- Y5Ir2Zn (I4/mcm), neutral Zn vacancy, Zn-rich: ML-DFT (r2SCAN) ΔE_f 1.40 eV
- K₃Po₂Se₄Tb₃ (C2/m), point defect V(Se)⁰, Se-rich limit: ML-DFT (r2SCAN) ΔE_f 4.88 eV
- HfIrNi₂ (P4/mmm), point defect V(Ni)⁰, Ni-rich limit: ML-DFT (r2SCAN) ΔE_f 1.90 eV
- Ca₇Mg₇MnNiO₁₆ (P1̄), point defect V(Ni)⁰, Ni-rich limit: ML-r²SCAN+U ΔE_f 1.37 eV
- K2Te (Fm-3m), neutral Te vacancy, Te-rich: ML-r²SCAN+D4 ΔE_f 4.24 eV
- GeHgIn₂P₄ (P4/m), point defect V(In)⁰, In-rich limit: ML-DFT (r2SCAN) ΔE_f 3.20 eV
- BeS (F4̄3m), point defect V(S)⁰, S-rich limit: ML-DFT (r2SCAN) ΔE_f 5.44 eV
- As₂CaMn₂ (P3̄m1), point defect V(Mn)⁰, Mn-rich limit: ML-r²SCAN+rVV10 ΔE_f 1.62 eV
- LiSbTe2 (R-3m), neutral Li vacancy, Li-rich: ML-r²SCAN+rVV10 ΔE_f 1.79 eV
- SV₂ (Pbcm), point defect v(S)⁰, S-rich limit: ML-DFT (r2SCAN) ΔE_f 3.72 eV
- As₂CaO₆ (P2₁/c), point defect V(O)⁰, O-rich limit: ML-DFT (r2SCAN) ΔE_f 2.57 eV
- Ac₂Se₃ (Pnma), point defect V(Se)⁰, Se-rich limit: ML-DFT (r2SCAN) ΔE_f 3.78 eV
- Ba₃NSn (Pm3̄m), point defect V(N)⁰, N-rich limit: ML-DFT (r2SCAN) ΔE_f 0.43 eV
- Hf₃Na₄O₉ (P2₁2₁2₁), point defect V(Hf)⁰, Hf-rich limit: ML-DFT (r2SCAN) ΔE_f 15.00 eV
- Al₂Fe₃La (P6/mmm), point defect V(Al)⁰, Al-rich limit: ML-DFT (r2SCAN) ΔE_f 2.34 eV
- La2Au2Al (Immm), neutral Au vacancy, Au-rich: ML-DFT (r2SCAN) ΔE_f 2.01 eV